Machine-learning estimates, not calculations

crystal  method  remark  result
fcc Ni(111)/rock-salt KH(100) junction  ML-predicted r2SCAN+rVV10  this method failed a lab check: work of separation  ideal work of separation (W_sep) 0.8 J/m^2
Ba(110)/MnP-type NiSi(011) interface  ML-predicted r2SCAN+rVV10  this method has passed no lab check, and failed one on pairs that react  separation work 2.3 J/m^2
C2/m Ni3Sn4(100) on Pm-3m TlCl(110)  ML-predicted r2SCAN+rVV10  this method failed a lab check: work of separation  ideal work of separation (W_sep) 1 J/m^2
cubic AuZn(111)/tetragonal Ag4SiO4(101) junction  ML-predicted r2SCAN+rVV10  this method failed a lab check: work of separation  ideal work of separation (W_sep) 2.1 J/m^2
γ′-Cu3Al(001)/hexagonal Mg(0001) junction  ML-predicted r2SCAN+rVV10  -  ideal work of separation (W_sep) 2.1 J/m^2
tetragonal PbClF(001)/cubic CsHgF3(100) junction  ML-predicted r2SCAN+rVV10  -  ideal work of separation (W_sep) 0.4 J/m^2
orthorhombic HfSi(210)/cubic Cu3Au(100) junction  ML-predicted r2SCAN+rVV10  -  ideal work of separation (W_sep) 3.4 J/m^2
Co(0001)/zircon-type YVO4(110) interface  ML-predicted r2SCAN+rVV10  this method failed a lab check: a work of adhesion's change between two substrates  separation work 1.2 J/m^2
cubic LaMg2(100)/cubic HoTe(100) junction  ML-predicted r2SCAN+rVV10  -  ideal work of separation (W_sep) 1.4 J/m^2
A15 Cr3Si(111)/perovskite YScO3(110) junction  ML-predicted r2SCAN+rVV10  this method failed a lab check: work of separation  ideal work of separation (W_sep) 1.9 J/m^2
fcc Ni(100)/cubic Ta3Al2C(110) junction  ML-predicted r2SCAN+rVV10  -  ideal work of separation (W_sep) 4.7 J/m^2
cubic LaH2(111)/bcc W(110) junction  ML-predicted r2SCAN+rVV10  -  ideal work of separation (W_sep) 2.5 J/m^2
hexagonal Be(0001)/tetragonal Ta5Si3(101) junction  ML-predicted r2SCAN+rVV10  -  ideal work of separation (W_sep) 3.4 J/m^2
Pnnm In4Se3(010) on R-3m CuCrO2(1-102)  ML-predicted r2SCAN+rVV10  -  ideal work of separation (W_sep) 0.5 J/m^2
B27-TiB(001)/cubic PdCu3(110) junction  ML-predicted r2SCAN+rVV10  -  ideal work of separation (W_sep) 3.9 J/m^2
Sr(111)/monazite-type LaPO4(010) interface  ML-predicted r2SCAN+rVV10  this method failed a lab check: a work of adhesion's change between two substrates  separation work 0.6 J/m^2
trigonal MgBe2N2(10-11)/tetragonal TlInTe2(110) junction  ML-predicted r2SCAN+rVV10  -  ideal work of separation (W_sep) 0.4 J/m^2
cubic antiperovskite Ca3PN(100)/tetragonal BaS3(001) junction  ML-predicted r2SCAN+rVV10  -  ideal work of separation (W_sep) 1.4 J/m^2
cubic ZrIr3(110)/rock-salt HoAs(100) junction  ML-predicted r2SCAN+rVV10  -  ideal work of separation (W_sep) 3.1 J/m^2
tetragonal Sn(100)/γ′-Cu3Al(001) junction  ML-predicted r2SCAN+rVV10  -  ideal work of separation (W_sep) 1.8 J/m^2
Pnma IrSi(011) on P4/mmm MnAl(001)  ML-predicted r2SCAN+rVV10  -  ideal work of separation (W_sep) 3.5 J/m^2
cubic AuZn(110)/cubic SrPd2(100) junction  ML-predicted r2SCAN+rVV10  -  ideal work of separation (W_sep) 2.6 J/m^2
cubic BeS(111)A/delafossite CuCrO2(1-102) junction  ML-predicted r2SCAN+rVV10  -  ideal work of separation (W_sep) 0.9 J/m^2
I4/mcm Ta2B(001) on Pnma ZrGe(110)  ML-predicted r2SCAN+rVV10  -  ideal work of separation (W_sep) 3.2 J/m^2